| crystal | space group | case | method | remark | result |
|---|---|---|---|---|---|
| Im-3m Fe(110) on C2/m As2Te3(001) | - | - | ML-r2SCAN+rVV10 with HSE06 band edges | this method failed a lab check | electron barrier 0.08 eV |
| GdNi4Sn2 | I4/mcm | - | ML-r²SCAN | - | shear modulus 40.5 GPa |
| Ga(001) on a LaMg3(110) substrate | - | - | ML-r2SCAN+rVV10 | this method failed a lab check | work of separation 1.92 J/m² |
| Cu2In2SeS3 | C2 | (10-3) surface | ML-r²SCAN | - | ionization potential 5.15 eV |
| KNa2LiGa2Si2 | Pnma, orthorhombic | (100)-oriented surface | ML-r²SCAN | - | surface energy 0.37 J/m² |
| CsTlSnSe2 | C2/m, monoclinic | (010)-oriented surface, from the bulk band edges | ML-r²SCAN | - | ionization potential 3.90 eV |
| amorphous zirconium titanium silicon oxide (Zr0.56Ti0.39Si0.05O2) | - | - | ML-r²SCAN | a learned potential made the glass | static dielectric constant 24.1 |
| face-centered cubic Rh | - | Al in dilute solid solution | ML-r²SCAN | - | heat of solution from its element -2.01 eV |
| Mg solute in Ta at 600 K | - | - | ML-r²SCAN | - | free energy of segregation to grain boundaries -0.64 eV |
| AlAs/GaAs0.5P0.5 on GaAs(001) | - | - | ML-HSE06 + spin-orbit coupling | this method failed a lab check | hole barrier from the first layer into the second -0.44 eV |
| amorphous Ge–As–S (35 at.% Ge, 31 at.% As and 34 at.% S) | - | - | ML-r2SCAN with HSE06's shift | a learned potential made the glass; this method failed a lab check | predicted Tauc gap 0.96 eV |
| amorphous tantalum indium oxide (In/(Ta+In) = 0.36) | - | - | ML-r2SCAN+rVV10 | a learned potential made the glass | Young's modulus 98 GPa |
| Pmmn Cu3Al(001) on Pnnm CaBr2(010) | - | - | ML-r2SCAN+rVV10 | this method failed a lab check | work of separation 0.40 J/m² |
| AgGaGeS4 | I-4 | - | ML-r2SCANh | - | electronic permittivity 5.48 |
| Cu3Au(111) on ZrO2(210) (polar orthorhombic hafnia structure) | - | - | ML-r2SCAN+rVV10 with HSE06 band edges | - | electron barrier 2.23 eV |
| Al0.625Ga0.375As0.5Sb0.5/AlP0.6875Sb0.3125 on GaAs(110) | - | - | ML-HSE06 + spin-orbit coupling | this method failed a lab check | electron barrier from the first layer into the second -0.15 eV |
| ScAs on Si(001), with segregated Sb | - | - | ML-r²SCAN | - | interface energy 1.24 J/m² |
| amorphous Al57Te26Y17 oxide | - | - | ML-r²SCAN | a learned potential made the glass | formation energy -2.76 eV/atom |
| RuSi(100) covered by Fe2B(001) | - | - | ML-r2SCAN+rVV10 with HSE06 band edges | this method failed a lab check | electron barrier 0.39 eV |
| Y2CoGa3 | P3m1, trigonal | - | ML-r²SCAN | - | energy of formation -0.58 eV per atom |
| AlN | P63mc, hexagonal | Be substituting for Al | ML-r²SCAN | further charges may be stable | transition level above valence band (0/-1) 1.19 eV |
| Sr4Mn2Am2O11F | P42/mmc, tetragonal | - | ML-r²SCAN | - | energy of formation -2.94 eV per atom |
| LaMo3(BO3)4 | R32, rhombohedral | - | ML-r2SCAN+U | - | hole mass 8.0 m_e |
| amorphous MgSiScON (23.9 at.% Mg, 12.6 at.% Si, 6.9 at.% Sc, 51 at.% O and 5.7 at.% N) | - | - | ML-r²SCAN | a learned potential made the glass | predicted gap with tail states 3.50 eV |